Output of a DFT surrogate for possibly hypothetical materials (not first-principles results).

Compound; Symmetry; Theory; ρ × λ (worst axis) [×10⁻¹⁶ Ω m²]
ScMn6Si6; P6/mmm; ML-r²SCAN; 62
monoclinic RhFeSi₂; P2₁; ML-r²SCAN; 129